crystal  space group  theory  absorption of a small sphere in water (700 to 1350 nm) [μm²/μm³]
W₄Nb₅  I4/mmm  ML-r2SCAN  4.26
AlFe₇  Pmm2  ML-r2SCAN  5.15
Au₄Pd₅CuZnCa₃  C2/m  ML-r2SCAN  5.87
Cu₃Os  Amm2  ML-r2SCAN  3.33